Estimated by a model fitted to DFT

formula; theory; remark; work of separation [J/m²]
Sn₂S₃(001) covered by Y₂BiO₂(103); ML-predicted r²SCAN+rVV10; this method failed a lab check: work of separation; 0.9
Na(110)–N-terminated TaN(10−12) (tungsten carbide type) interface; ML-predicted r²SCAN+rVV10; this method has passed no lab check, and failed one on pairs that react; 1.36
Fm-3m LaMg3(100) on Pm-3m SrTl(100); ML-predicted r²SCAN+rVV10; -; 1.81
GaSb(110) covered by Ba₂TiO₄(10-1); ML-predicted r²SCAN+rVV10; -; 1.02